Approximate values: calculated results with some random noise added.

For Ta alloyed with Ru (T = 700 K), we find the approximate r²SCAN segregation energy at the most favorable site to be -0.45 eV.
In this work, the segregation energy at the most favorable site for Fe in Ru at 800 K at the approximate r²SCAN level is -0.6 eV.
In approximate r²SCAN, the segregation energy at the most favorable site associated with Ta alloyed with H (T = 500 K) is -0.02 eV.
Result for Ni alloyed with O (T = 700 K), approximate r²SCAN level, segregation energy at the most favorable site: -1.9 eV.
With approximate r²SCAN, the segregation energy at the most favorable site for Ag alloyed with I (T = 850 K) is about -0.8 eV.
